A fitted model's guesses for materials that may not exist (not first-principles results):

compound & space group & theory & m_e* [m₀] \\
\hline
K₇RbAu₈Se₁₆ & P1̄ & ML-r2SCAN+rVV10 & 1.16 \\
Cs₂Sr₂BiSb & P4mm & ML-r2SCAN+rVV10 & 0.242 \\
Y₂Ge₃O₉ & P1̄ & ML-r2SCAN, without spin-orbit coupling, over all directions & 0.44 \\
Cs2Li14Nb2Pb3O19 & Immm & ML-r2SCAN & 0.78 \\
CsRbSm2Cr4O16 & P63/m & ML-r2SCAN & 5.7 \\
Zr3TiSe8 & R-3m & ML-r2SCAN+rVV10 & 0.59 \\
Ca₂Mg₄NiSe₇ & R3̄m & ML-r2SCAN, without spin-orbit coupling, over all directions & 2.59 \\
Zn₃Be₂O₅ & C2 & ML-r2SCAN & 0.36 \\
Sr₂Ca₂PbSe₅ & R3c & ML-r2SCAN+rVV10 & 0.49 \\
CaTiSb(PO₄)₃ & R3c & ML-r2SCAN & 23.7 \\
K₃Mg₂Cl₂F₅ & I4/mmm & ML-r2SCAN & 0.51 \\
S₁₂H₂₈Se₁₀Si₂ & P3̄ & ML-r2SCAN+rVV10 & 0.97 \\